Learned estimates of DFT results for real and hypothetical materials (not calculations)

Calculations on ordered Fr$_{4}$AtBr$_{1.5}$Cl$_{1.5}$ (P$\bar{1}$, triclinic) with ML-r²SCAN+rVV10 yield a mass density of 5.16 g/cm3.
Calculations on Dy$_{2}$Co$_{7}$B$_{3}$ (P6/mmm, hexagonal) with ML-DFT (r2SCAN) yield a mass density of 9.3 g/cm3.
With ML-revTPSS, we obtain for Mn$_{2}$Ni$_{6}$AlGe (R$\bar{3}$m, rhombohedral) a mass density of 8.05 g/cm3.
With ML-DFT-PBEsol, we obtain for Mg3Ta3NiGe12Mo3 (P4/mmm) a mass density of 8.87 g/cm3.